Neural-network predictions for possibly hypothetical materials (not simulated directly)

1. ReSrO3 (Pm-3m), (221)-oriented surface: ML-r2SCAN scalar surface stress ½ Tr f (positive if tensile) 0.9 N/m
2. Ag2BiSe3 (P-1), (-111) surface: ML-r2SCAN scalar surface stress ½ Tr f (positive if tensile) 0.4 N/m
3. K2SnO2 (P212121), (110) surface: ML-r2SCAN scalar surface stress ½ Tr f (positive if tensile) 0.1 N/m
4. YCd2CuS4 (I-42m), (102)-oriented surface: ML-r2SCAN scalar surface stress ½ Tr f (positive if tensile) 0.1 N/m
5. Bi8InBa4 (Pmm2), (010)-oriented surface: ML-r2SCAN+rVV10 scalar surface stress ½ Tr f (positive if tensile) 0.3 N/m
6. TiPt (P4/mmm), (001) surface: ML-r2SCAN scalar surface stress ½ Tr f (positive if tensile) 1.1 N/m
7. Tl2Po2Cl5O5 (P-31m), (10-11) surface: ML-r2SCAN scalar surface stress ½ Tr f (positive if tensile) 0.1 N/m
8. Sr3B (Cmcm), (001)-oriented surface: ML-r2SCAN scalar surface stress ½ Tr f (positive if tensile) 0.1 N/m
9. CuC2NH2Cl (P-1), (1-10)-oriented surface: ML-r2SCAN+rVV10 scalar surface stress ½ Tr f (positive if tensile) 0.1 N/m
10. Al6Ge2B (P-62m), (30-32)-oriented surface: ML-r2SCAN scalar surface stress ½ Tr f (positive if tensile) 1.5 N/m
11. MgIn4CaO8 (Cmmm), (131)-oriented surface: ML-r2SCAN+U scalar surface stress ½ Tr f (positive if tensile) 1.5 N/m
12. TiRhPdSn (I-4m2), (100) surface: ML-r2SCAN scalar surface stress ½ Tr f (positive if tensile) 2.1 N/m
13. UFeRa2O6 (Fm-3m), (110)-oriented surface: ML-r2SCAN+U scalar surface stress ½ Tr f (positive if tensile) 0.1 N/m
14. SrZn3Ga (I-4m2), (100) surface: ML-r2SCAN scalar surface stress ½ Tr f (positive if tensile) 0.6 N/m
15. Yb3ScZn2B12 (Cm), (201) surface: ML-r2SCAN scalar surface stress ½ Tr f (positive if tensile) 1.4 N/m
16. Rh3Sn17Co4Ba2 (Cm), (110)-oriented surface: ML-r2SCAN scalar surface stress ½ Tr f (positive if tensile) 0.6 N/m
17. Pt2Zn3Sr2 (C2/m), (31-1)-oriented surface: ML-r2SCAN scalar surface stress ½ Tr f (positive if tensile) 0.7 N/m
18. Mn2Sc (P6_3/mmc), (10-12)-oriented surface: ML-r2SCAN scalar surface stress ½ Tr f (positive if tensile) 0.2 N/m
19. Nb8N7 (C2/m), (131)-oriented surface: ML-r2SCAN scalar surface stress ½ Tr f (positive if tensile) 4.1 N/m
20. SnSi3 (R-3m), (10-11)-oriented surface: ML-r2SCAN scalar surface stress ½ Tr f (positive if tensile) 0.7 N/m
21. Rh2LaGe2 (I4/mmm), (103)-oriented surface: ML-r2SCAN scalar surface stress ½ Tr f (positive if tensile) 0.0 N/m
22. Mn2As (P4/nmm), (110)-oriented surface: ML-r2SCAN scalar surface stress ½ Tr f (positive if tensile) 1.0 N/m
23. PdCo4 (I4/m), (100)-oriented surface: ML-r2SCAN scalar surface stress ½ Tr f (positive if tensile) 2.0 N/m
24. LaFeTeO6 (P-31c), (0001) surface: ML-r2SCAN+U scalar surface stress ½ Tr f (positive if tensile) -1.4 N/m
25. Ir2LaGe2 (I4/mmm), (103)-oriented surface: ML-r2SCAN scalar surface stress ½ Tr f (positive if tensile) 0.0 N/m
26. MgIr3Si2 (P6/mmm), (20-23) surface: ML-r2SCAN scalar surface stress ½ Tr f (positive if tensile) 2.1 N/m
27. TiF2 (P-3m1), (01-13)-oriented surface: ML-r2SCAN+U+rVV10 scalar surface stress ½ Tr f (positive if tensile) 0.4 N/m
28. Zn2O (I4_1/amd), (001)-oriented surface: ML-r2SCAN scalar surface stress ½ Tr f (positive if tensile) 1.3 N/m
29. PrZn2PIO2 (P4/nmm), (100) surface: ML-r2SCAN scalar surface stress ½ Tr f (positive if tensile) 0.2 N/m
30. Ca3La2Mg15In12 (Fmmm), (111) surface: ML-r2SCAN scalar surface stress ½ Tr f (positive if tensile) 0.7 N/m
31. SiSe2 (Fd-3m), (100)-oriented surface: ML-r2SCAN scalar surface stress ½ Tr f (positive if tensile) 0.8 N/m
32. Sn2Y4N (P2_1/m), (10-1)-oriented surface: ML-r2SCAN scalar surface stress ½ Tr f (positive if tensile) 0.8 N/m